ML-DFT (r2SCAN) predicts that Na on AlGaN2(0001) has an interface energy per unit area of 1.22 J/m2.